Machine-learning estimates, not calculations

Crystal & System & Theory & Result \\
\hline
germanium & Sb on Ge's site next to interstitial C & ML-predicted HSE06 & binding energy, neutral complex from neutral partners 0.56 eV \\
silicon & Al_Si substitutional defect directly beside the Zn-on-Si substitution & estimated HSE06 & binding energy (positive if they attract) (Al_Si(-1) + Zn_Si(0) → Al_Si–Zn_Si(-1)) 0.89 eV \\